## amorphous Sb34As19Se47
ML-r2SCAN+rVV10 results
remark: a learned potential made the glass
average bond length d_avg: 2.622 angstrom